# Predictions of a model fitted to DFT for real and hypothetical materials (not simulated directly)

FrAgVAs6O18 (space group P1); ML-r2SCAN+U; energy of the next same-spin conduction band above the lowest conduction band 0.7 eV
MnAl4O7 (space group Pmn21); ML-r²SCAN; highest electromechanical coupling k² in the thickness-shear mode 4 %
RaSb₃ (space group Fmmm, no. 69); ML-r2SCAN+rVV10; reflectance at a wavelength of 450 nm 46 %
Sr₃Y₁₀AlCo₂₄SbP₂₄ (space group Amm2, no. 38); ML-r²SCAN; bulk modulus −V(∂P/∂V) 120 GPa
Zn₆Ga₉Ir₃Pt₂ (space group R3̄m, no. 166); ML-r²SCAN; mean imaginary dielectric constant ε₂ due to interband transitions at wavelengths of 800 to 2500 nm 38
WNbIr₆ (space group P6̄m2, no. 187); ML-r²SCAN; lightness (L*) 81
Rb4TlF5 (space group I4); ML-r2SCAN shifted to the HSE06 gap; static refractive index n(0) 1.56
Nb₂MnCa (space group P4/mmm, no. 123); ML-r²SCAN; reflectance at a wavelength of 633 nm 57 %
lithium chromium titanate (space group P4₁22, no. 91); ML-r2SCAN+U; energy of the lowest non-ferromagnetic order relative to the ferromagnetic state -8 meV per magnetic atom
VZn₄CrSb₂O₁₂ (space group P2₁/m, no. 11); ML-r2SCAN+U; energy of the next same-spin conduction band above the lowest conduction band 0.2 eV
BaRaCaBeO₄ (space group P2₁/c, no. 14); ML-r2SCAN with spin–orbit coupling; linear spin-splitting coefficient of the conduction band 0.000 eV Å
Li2H4Te2O7 (space group P-1); ML-r2SCAN shifted to the HSE06 gap; predicted blueshift of the absorption onset from the bandgap 0.11 eV
Eu(OH)Br (space group P21/c), at 300 K; ML-r²SCAN; median speed of heat-carrying phonons 1.6 km/s
Y₂NiRuO₆ (space group C2/m, no. 12); ML-PBEsol+U; total intensity of the IR-active modes 8882 km/mol
Ag(111) on CaWO4(001) (scheelite structure); ML-r2SCAN+rVV10 (remark: this method failed a lab check); equilibrium wetting angle θ_eq 129 deg
AgAc₅Se₈ (space group P1, no. 1); ML-r2SCAN+rVV10; Debye sound velocity v_D 2.1 km/s